These calculated values have been blurred a little, so none is exact

Task: estimate the approximate HSE06 result for a lanthanum-for-hafnium substitution adjacent to a lanthanum-for-hafnium substitution in monoclinic HfO2 [P21/c].
Answer: binding energy of the complex (EF at the CBM, positive = bound) -0.15 eV

Task: estimate the approximate HSE06 result for a vacancy of Si next to a vacancy of Si in 4H-SiC [P63mc] (remark: v_Si–v_Si(-4) can rearrange into a lower defect; v_Si–v_Si(-4) may not be converged; v_Si can rearrange into a lower defect).
Answer: binding energy of the complex (V_Si[2−] + V_Si[2−] ⇌ (V_Si–V_Si)[4−], positive = bound) -1.28 eV

Q: What does approximate HSE06 give for a nitrogen-for-oxygen substitution adjacent to a lanthanum-for-zirconium substitution in baddeleyite (O2Zr) (remark: the host may rearrange around La_Zr–N_O(+6); La_Zr–N_O(+6) may not be converged; the host may rearrange around La_Zr–N_O(+5); La_Zr–N_O(+5) may not be converged)?
A: The trap level Et − Ev (6+/5+) is -0.46 eV.

Q: What does approximate HSE06 give for Mg on Al's site in α-Al2O3 [R-3c]?
A: The trap depth Ec − Et (0/1−) is 7.39 eV.

Task: estimate the approximate HSE06 result for fluorine at an interstitial site adjacent to a lithium-for-gallium substitution in GaN (remark: Li_Ga–F_i(0) can rearrange into a lower defect; Li_Ga–F_i can rearrange into a lower defect; F_i can rearrange into a lower defect).
Answer: binding energy of the complex (Li_Ga[1−] + F_i[1+] ⇌ (Li_Ga–F_i)[0], positive = bound) 2.86 eV

Q: What does approximate HSE06 give for Sb on Si's site next to Sb on Si's site in diamond cubic Si [Fd-3m]?
A: The trap level Et − Ev (2+/1+) is 0.94 eV.

Q: What does approximate HSE06 give for lithium at an interstitial site adjacent to substitutional aluminum in Ge?
A: The binding energy of the complex (EF at midgap, positive = bound) is 0.36 eV.

Q: What does approximate r2SCAN give for vacancy-mediated magnesium diffusion on the tantalum sublattice in rock-salt CTa [Fm-3m] (remark: The lowest form has the vacancy as far from the guest as the definition allows, so they may repel, and be kept together only by the definition)?
A: The 3D migration energy barrier Em is 4.97 eV.

Q: What does approximate HSE06 give for nitrogen diffusing interstitially in zircon-type HfO4Si [I41/amd] (+3 charge state)?
A: The 3D migration energy barrier Em is 2.86 eV.

Q: What does approximate HSE06 give for indium diffusing interstitially in tetragonal O3SrTi [I4/mcm] (+3 charge state)?
A: The 3D migration energy barrier Em is 0.72 eV.

Task: estimate the approximate HSE06 result for the nitrogen self-interstitial adjacent to a silicon-for-aluminum substitution in AlN (remark: the host may rearrange around Si_Al–N_i(-2)).
Answer: binding energy of the complex (EF at the CBM, positive = bound) 1.75 eV

Q: What does approximate HSE06 give for Fe on Ga's site next to Mg on Ga's site in β-Ga2O3 [C2/m]?
A: The binding energy of the complex (Fe_Ga[0] + Mg_Ga[0] ⇌ (Fe_Ga–Mg_Ga)[0], positive = bound) is 0.1 eV.